Approximate values: calculated results with some random noise added.

Evaluating the W_sep for a two-layer MnSiTe3 slab (remark: this method failed a lab check: work of separation) with approximate r²SCAN+rVV10 gives about 0.00 J/m².
The approximate r²SCAN+rVV10 ideal work of separation for I-43d Sc4C3(100) on Ia-3 Ho2O3(100) is 2.58 J/m².
We report the approximate r²SCAN+rVV10 ideal work of separation for C2/c Bi2Ti4O11(100) on I4/mmm Sr2TiO4(001) as about 0.77 J/m².
In this work, the ideal work of separation for Ba2ZrS4(001)/CdTe(110) at the approximate r²SCAN+rVV10 level is 0.06 J/m².
We consider MgO(100)/cubic GeTe(100), for which the approximate r²SCAN+rVV10 ideal work of separation is 0.05 J/m².
For cubic LaAlO3(110)/Y2O3(110), approximate r²SCAN+rVV10 gives the ideal work of separation as 2.30 J/m².
When a two-layer Nb2AgSe4 slab (remark: this method failed a lab check: work of separation) is treated with approximate r²SCAN+rVV10, the W_sep is about 0.22 J/m².
We consider the Al3Sc(111)–rutile-structured TiO2(110) interface (remark: this method failed its lab check), for which the approximate r²SCAN+rVV10 ideal work of separation is 1.8 J/m².
The approximate r²SCAN+rVV10 ideal work of separation for TiAl3(112)/HfC(100) is about 2.4 J/m².
System: Fe(110)/ferroelectric orthorhombic HfO2(110) (remark: this method failed a lab check: work of separation); functional: approximate r²SCAN+rVV10; ideal work of separation: 2.2 J/m².
At the approximate r²SCAN+rVV10 level, the ideal work of separation for cubic NbN(100)/ThNi2(10-10) is 3.06 J/m².
According to approximate r²SCAN+rVV10, the ideal work of separation for hexagonal GaN(11-20)/P(010) equals 0.29 J/m².
